These calculated values have been blurred a little, so none is exact

Within approximate HSE06, a complex of Hf substituting for Si and an extra, interstitial H atom in α-quartz SiO2 is found to have a binding energy for E_F pinned at the conduction band's bottom of 0.92 eV.